Within ML-HSE06 hybrid DFT, CeOI2 (P21/m) is found to have an estimated band-gap energy of 1.25 eV.
Within ML-r2SCAN meta-GGA, Ge5Ti3O (P63/mcm) is found to have an estimated band-gap energy of 0.00 eV.